These calculated values have been blurred a little, so none is exact

formula	symmetry	system	method	remark	result
theta-Al2O3	C2/m, monoclinic	V(Al)–Mg(Al) pair	approximate HSE06	Mg_Al–v_Al can rearrange into a lower defect	association energy for neutral pair from neutral constituents (isolated defects minus complex) 0.31 eV
As1 Ga1	-	S(As)–In(Ga) pair	approximate HSE06	-	association energy for In(Ga)× + S(As)• → (In(Ga)–S(As))• (isolated defects minus complex) 0.89 eV
o-HfO2	Pca21, orthorhombic	V(O)–N(O) pair	approximate HSE06	a level of N_O–v_O may be missing	association energy for N(O)′ + V(O)•• → (N(O)–V(O))• (isolated defects minus complex) 0.82 eV
4H-SiC	-	V(Si)–V(Si) pair	approximate HSE06	v_Si–v_Si(-4) can rearrange into a lower defect; v_Si–v_Si(-4) may not be converged; v_Si can rearrange into a lower defect	association energy for V(Si)′′ + V(Si)′′ → (V(Si)–V(Si))′′′′ (isolated defects minus complex) -1.47 eV